Estimates only: a machine-learned model predicted what each named method would give, and no value below is a calculation or measurement. Some random noise has been added.

For the segregation energy for the fluorine interstitial at the interface of a-Ga2O3 on Si(001) (remark: an idealized interface; a learned potential made the glass), the estimated r²SCAN value is -2.16 eV.
Evaluating the binding energy of the complex (neutral pair from neutral constituents, energy released on pairing) for a complex of a substitutional Ta dopant and Cr at an interstitial site in diamond cubic silicon (Fd-3m) with estimated HSE06 gives 1.7 eV.
The estimated HSE06 functional places the binding energy (> 0 is attractive) for neutral pair from neutral constituents for the vacancy-Ag pair (Va$_\text{P}$–Ag$_\text{i}$) in 3C-GaP at 2.92 eV.
For a system consisting of antimony substituting for Si at an interface site in the a-ScTaO4/Si(001) stack (remark: an idealized interface; a learned potential made the glass), the estimated r²SCAN energy of segregation (dopant at the optimal interface site minus dopant in the semiconductor) is about -0.17 eV.
